Predictions of a model fitted to DFT for real and hypothetical materials (not first-principles results)

Ti3Pd5/AlGaN2(0001) contact
functional: ML-DFT-r2SCAN
specific interfacial energy: 0.80 J m-2

RhGe on CdS(0001)
functional: ML-DFT-r2SCAN
specific interfacial energy: 1.11 J m-2

Zr5Si3/AlGaN2(000-1) contact
functional: ML-DFT-r2SCAN
specific interfacial energy: 0.39 J m-2

LaRh3 on diamond(001)
functional: ML-DFT-r2SCAN
specific interfacial energy: 3.82 J m-2

Nb3Pt/4H-SiC(0001) contact
functional: ML-DFT-r2SCAN
specific interfacial energy: 1.60 J m-2

LuSi/GaN(10-10) contact
functional: ML-DFT-r2SCAN
specific interfacial energy: 0.72 J m-2

GdB6/AlN(000-1) contact
functional: ML-DFT-r2SCAN
specific interfacial energy: 2.04 J m-2

TaRu/O-terminated diamond(110) contact
functional: ML-DFT-r2SCAN
specific interfacial energy: -2.67 J m-2

Ag3Sb/3C-SiC(001) contact
functional: ML-DFT-r2SCAN
specific interfacial energy: 1.67 J m-2

Ir/4H-SiC(000-1) contact
functional: ML-DFT-r2SCAN
specific interfacial energy: 0.25 J m-2

AuCu3 on Ga2AsSb(001)
functional: ML-DFT-r2SCAN
specific interfacial energy: 0.73 J m-2

SrGe/GaN(10-10) contact
functional: ML-DFT-r2SCAN
specific interfacial energy: 1.00 J m-2

ZrMo2 on O-terminated diamond(111)
functional: ML-DFT-r2SCAN
specific interfacial energy: -4.92 J m-2

Ti2AlC/β-Ga2O3(100) contact
functional: ML-DFT-r2SCAN
specific interfacial energy: -3.36 J m-2

PtTe2 on AlGaAs2(001)
functional: ML-DFT-r2SCAN
specific interfacial energy: 0.65 J m-2

VFe on AlGaAs2(001)
functional: ML-DFT-r2SCAN
specific interfacial energy: 1.71 J m-2